Read every value below as a machine-learned estimate of what the stated method would give, not as a calculation or measurement. Some random noise has been added.

In the ML-r2SCAN description of the In(101)/orthorhombic perovskite-type LaGaO3(120) stack with C at a dose of 8.8e14 cm^-2 between the layers (remark: not checked against measurements), the relaxed work of separation (cost per unit area of detaching the film, with the impurity on the more favourable face) is about 0.2 J/m2.
Result for rock salt-type VN(001) coated with Al(001), with 0.40 ML of B at the boundary (remark: this method has passed no lab check, and failed one on pairs that react), ML-r2SCAN+rVV10 level, relaxed adhesion energy (work per area to split the interface, minimized over which surface keeps the impurity): 1.7 J/m².
Note that the ML-HSE06 total binding energy for a dopant-vacancy complex of composition Be2Mg2V in germanium (remark: all defects neutral) is 3.1 eV.
In this work, the defect-defect binding energy for the nearest-neighbour configuration of an empty In lattice site and Cd on the In sublattice in zinc-blende InP (remark: all defects neutral) at the ML-HSE06 level is 0.22 eV.
Question: For interstitial N directly beside interstitial Cr in SiGe (F-43m), what is the neutral-pair binding energy in ML-HSE06? Answer: 1.7 eV.
ML-r2SCAN bulk-to-interface segregation energy for interstitial N at the junction of LaSn3 and Si(001) (remark: an idealized interface): -2.34 eV.
Entry for an interstitial Pt atom at an interface site in the Ni3Si (Cu3Au type)/SiGe(001) stack (remark: an idealized interface): ML-r2SCAN interfacial segregation energy (energy at the preferred interface site, taking the semiconductor interior as zero) = -2.3 eV.
The short answer is that the ML-HSE06 pair binding energy for a complex of the Ru interstitial and the Be-on-Zn substitution at nearest-neighbour separation in zinc-blende ZnS (remark: all defects neutral) is 0.94 eV.
In this work, the minimum segregation energy (interface minus semiconductor interior, at the most favourable site) for a single P atom replacing Si at the plane of contact between TaS2 and Si(001) (remark: an idealized interface) at the ML-r2SCAN level is -0.8 eV.
The ML-HSE06 trap binding energy (last interstitial only, all species neutral, positive if trapped) for a cluster of three Sn substituted next to a vacancy in Si (Fd-3m) after capturing an extra Zr atom between lattice sites is 1.7 eV.
If ML-r2SCAN is used for Se on a host lattice site at the buried interface of PtGe2 (CaCl2 type)-covered Si(110) (remark: an idealized interface), the resulting interfacial dopant segregation energy is -2.5 eV.
Density functional theory with ML-r2SCAN puts the relaxed work of adhesion for Ag(111) on B-ended TiB2(0001) (aluminium diboride structure) with 7.2 atoms/nm² of O trapped beneath the film (remark: not checked against measurements) at 1.0 J/m2.
The table lists the ML-r2SCAN+rVV10 relaxed work of separation (cost per unit area of detaching the film, with the impurity on the more favourable face) for Fe(110) on MgSiN2(100) (β-NaFeO2 structure) with C at 0.27 monolayer coverage trapped beneath the film (remark: this method failed its lab check) as 2.2 J/m2.
For the Al-on-Ge substitution placed at the PtAl2-on-Ge(001) interface (remark: an idealized interface), the ML-r2SCAN segregation energy (best interface site versus semiconductor bulk, negative values favour pile-up) is -1.1 eV.
